# Values estimated by a neural network (not calculations)

Calculations on Nb10Zr3Si3As15 in Fmmm with ML-r²SCAN yield a R_min at the reflectivity dip of 46.9 %. Calculations on IrB2Ga in P63/mmc with ML-r²SCAN yield a R_min at the reflectivity dip of 36.8 %. With ML-r²SCAN, we obtain for Pt5Zr in Cmmm a R_min at the reflectivity dip of 54.3 %. With ML-r2SCAN+rVV10, we obtain for copper diselenide in C2/m a R_min at the reflectivity dip of 34.2 %. With ML-r²SCAN, we obtain for antiperovskite ZnNi3C a R_min at the reflectivity dip of 31.7 %. With ML-r²SCAN, we obtain for Rh2Ru2Ir3Sr in Cmmm a R_min at the reflectivity dip of 65.6 %. With ML-r²SCAN, we obtain for Au3Ru4Ge in Pmmm a R_min at the reflectivity dip of 56.3 %. Calculations on La2ScSn in P4/mmm with ML-r²SCAN yield a R_min at the reflectivity dip of 46.6 %. Calculations on Bi4IrNa in I4/mcm with ML-r²SCAN yield a R_min at the reflectivity dip of 50.9 %. Calculations on In2Ni3Ge in P6/mmm with ML-r²SCAN yield a R_min at the reflectivity dip of 38.6 %. With ML-r²SCAN, we obtain for Gd8Sc12Ge3Ir2C20 in R-3m a R_min at the reflectivity dip of 35.6 %. With ML-r²SCAN, we obtain for Ni6YGe6 in P4/mmm a R_min at the reflectivity dip of 44.9 %. Calculations on NiAsO in Cmcm with ML-r²SCAN yield a R_min at the reflectivity dip of 40.2 %. Calculations on Ga2BeFe6 in Ima2 with ML-r²SCAN yield a R_min at the reflectivity dip of 48.1 %. Calculations on ReSc2Si2 in C2/m with ML-r²SCAN yield a R_min at the reflectivity dip of 44.2 %. With ML-r²SCAN, we obtain for GaMoC in Cmcm a R_min at the reflectivity dip of 42.0 %.